Cr<sub>3</sub>Pd/SiO<sub>2</sub> interface
functional: ML-r2SCAN meta-GGA
remark: a learned potential made the glass
work of adhesion W<sub>ad</sub> for rigid separation: 0.81 J m⁻²

crystalline TiPdC<sub>2</sub>/ZrO<sub>2</sub> interface, with 2 interfacial O atoms per nm²
functional: ML-r2SCAN meta-GGA
remark: a learned potential made the glass
work of adhesion W<sub>ad</sub> for rigid separation: 3.62 J m⁻²